ML estimates for materials that may not exist (not first-principles results)

When the (103) Ag₃SbS₄ surface in I4̄2m, No. 121 (from the bulk band edges) is calculated with ML-HSE, the ionization potential is 6.20 eV. When the (112) surface of Ta3W in Pmma is calculated with ML-r²SCAN, the work function is 4.80 eV.